At the ML-DFT-r2SCAN level, BaSrH4O4 (P6_3/mmc, hexagonal) shows a bulk modulus of 48 GPa.

According to ML-r²SCAN+U, Ba2MnGe2O7 (P-42_1m, tetragonal) (at a temperature of 300 K) has a cutoff frequency for 50% of the phonon heat transport of 36.2 cm⁻¹.

According to ML-DFT-r2SCAN, Y9Mg2Ti3Ni2Sn6 (Imm2, orthorhombic) has an electronic density of states at the Fermi level N(EF) of 0.453 per eV per atom.

According to ML-DFT-r2SCAN, SrP2 (I41/amd) has an unscreened Drude plasma frequency ħω_p of 2.01 eV.

According to ML-DFT-r2SCAN, Sc3SnSb4O6 (C2/m, monoclinic) has an Im ε_inter at ħω = 3 eV of 6.80.

According to ML-DFT-r2SCAN, TaNiAg6 (Pmma, orthorhombic) has an E-modulus of 114 GPa.

According to ML-r²SCAN+rVV10, Tl2AgScBr6 (R-3) has an energy separation between the two highest valence bands of 0.007 eV.

According to ML-DFT-r2SCAN, Ca2Pt4In3Ga (P-4m2) has an Im ε_inter at ħω = 2 eV of 12.8.

At the ML-r²SCAN+rVV10 with HSE06 band edges level, Fm-3m Co(100) on Fd-3m CoAl2O4(100) (remark: this method failed a lab check) shows a φBp of 2.14 eV.

According to ML-DFT-r2SCAN, Ca3Bi(MnO3)3 (R-3) (at 300 K) has a specific-heat-weighted anharmonic phonon linewidth in percent of frequency of 4.49.

At the ML-DFT-r2SCAN level, Zr2CrGa6 (P6/mmm, hexagonal) shows a spin polarization of the current of -20 %.

At the ML-DFT-r2SCAN level, Ni5N3 (P4/mmm, tetragonal) shows a density of 7.36 g/cm³.